Machine-learning estimates, not calculations

At the ML-predicted HSE06 level, Ta<sub>i</sub> diffusion in 3C-SiC (neutral) shows a migration barrier of 1.58 eV.
According to surrogate HSE06, a complex of W at the Ti position and Ge at the Ti position in rutile TiO<sub>2</sub> (space group P4<sub>2</sub>/mnm) has an E<sub>b</sub> (Ge<sub>Ti</sub><sup>×</sup> + W<sub>Ti</sub><sup>•</sup> -> (Ge<sub>Ti</sub>–W<sub>Ti</sub>)<sup>•</sup>, > 0 is attractive) of 0.01 eV.
According to ML-estimated HSE06, Pt<sub>i</sub> diffusion in tetragonal ZrO<sub>2</sub> (neutral) has a migration barrier of 1.31 eV.
At the ML-r²SCAN level, Pd<sub>i</sub> diffusion in β-Ga<sub>2</sub>O<sub>3</sub> (+2 charge state) shows a migration barrier of 0.78 eV.